Rough figures, taken from calculations and perturbed at random

silicon, Pt_Si-Zn_Si pair / approximate HSE06 / charge-neutral pair binding energy 2.08 eV
HfO2 (space group Pca21), C_O-Ta_Hf complex / approximate HSE06 (remark: some electrons of C_O–Ta_Hf(-7) may be the host's own; C_O–Ta_Hf(-7) may not be converged; some electrons of Ta_Hf(-5) may be the host's own; Ta_Hf(-5) may not be converged) / Fermi-level-dependent binding energy at the conduction band's bottom -0.73 eV
YOF (space group R-3m), interstitial Mo diffusion, rhombohedral, charge +2 / approximate HSE06 (remark: In r2SCAN the search met a form with two or more host atoms on other elements' sites, 3.9 eV under the path's top; The program warned of excitonic_instability at the lowest form or on the highest hop, so an electronic state may not be the lowest) / activation energy for migration (within the (0 0 1) plane) 4.82 eV
m-ZrO2, one Y atom in place of a host Zr atom as a nearest neighbour of Al on the Zr sublattice / approximate HSE06 (remark: the host may rearrange around Al_Zr–Y_Zr(0); the host may rearrange around Al_Zr(+1)) / binding energy (positive if they attract) (Al_Zr(+1) + Y_Zr(-1) → Al_Zr–Y_Zr(0)) 2.02 eV
Sc2O3 (space group Ia-3), 0 state of C on the O site paired with a O vacancy, bixbyite / approximate HSE06 / long-range migration barrier (in all three dimensions) 1.98 eV
crystalline InGaZnO4, with Ga and Zn ordered in rows, substitutional nitrogen on the oxygen sublattice paired with nitrogen replacing an oxygen atom / approximate HSE06 (remark: N_O–N_O(+3) may not be converged) / +3/+2 ionization level above the VBM 2.24 eV
wurtzite AlN (space group P63mc), Ge-on-Al substitution with S at a site normally held by N as its nearest neighbour / approximate HSE06 / -1/-2 level, VBM-referenced 5.47 eV
rhombohedral perovskite LaAlO3, missing oxygen atom beside the aluminum vacancy / approximate HSE06 / stabilization energy of the pair in v_Al(-3) + v_O(+1) → v_Al–v_O(-2) 0.99 eV
HfZrO4 (space group Pc), Sc-on-Hf substitution and Ta at a site normally held by Hf side by side, an ordered alloy / approximate HSE06 (remark: some electrons of Sc_Hf–Ta_Hf(-5) may be the host's own; some electrons of Ta_Hf(-4) may be the host's own) / binding energy (positive if they attract) (Sc_Hf(-1) + Ta_Hf(-4) → Sc_Hf–Ta_Hf(-5)) -0.61 eV
wurtzite GaN, carbon on the gallium site next to substitutional iron on the gallium sublattice / approximate HSE06 / thermodynamic charge transition level (+1/0) from the valence band 1.88 eV
C (space group Fd-3m), As on the C site next to As replacing a C atom / approximate HSE06 (remark: As_C–As_C(-1) has rearranged away from the named sites; the host may rearrange around As_C–As_C(-1); As_C–As_C(-1) may not be converged) / energy lowering upon pairing, As_C(0) + As_C(0) + e⁻ → As_C–As_C(-1) 1.98 eV
beta-Ga2O3 (space group C2/m), nearest-neighbor pair of the Ga vacancy and substitutional Hf on the Ga sublattice / approximate HSE06 (remark: Hf_Ga–v_Ga can rearrange into a lower defect) / E(0/-2) − E_VBM 1.52 eV
α-quartz SiO2, As_Si-B_Si pair / approximate HSE06 (remark: the host may rearrange around As_Si–B_Si(-2)) / energy gain upon As_Si(-1) + B_Si(-1) → As_Si–B_Si(-2) -0.47 eV
hexagonal BN, N_B-Si_B complex / approximate HSE06 / binding energy (positive if they attract) (N_B(+1) + Si_B(+1) → N_B–Si_B(+2)) -0.79 eV
4H-SiC, H_i in charge state -1 / approximate HSE06 / migration energy (within the (0 0 1) plane) 1.96 eV
zinc-blende CdTe, S atom at an interstitial site, q = 0 / approximate r2SCAN (remark: The final single points moved r2SCAN's barrier by +0.14 eV, so it depends on the k-points, or on which electronic state a run finds) / migration barrier (in all three dimensions) 0.01 eV
bixbyite In2O3, silicon on the indium site next to interstitial hydrogen / approximate HSE06 / E_B (neutral) -0.02 eV
cassiterite (SnO2), Sb substituting for Sn adjacent to Al substituting for Sn / approximate HSE06 / reaction energy gain for Al_Sn(0) + Sb_Sn(+1) → Al_Sn–Sb_Sn(+1) 0.41 eV
bulk 2H-MoS2, nearest-neighbor pair of Re at a Mo site and N in place of one S atom / approximate HSE06 (remark: the donor level of Re_Mo is probably too deep) / reaction energy gain for N_S(-1) + Re_Mo(+1) → N_S–Re_Mo(0) 0.03 eV
zinc-blende GaAs, 1NN complex of one Si atom in place of a host Ga atom with the Te_As substitutional defect / approximate HSE06 / binding energy in the neutral charge state 0.06 eV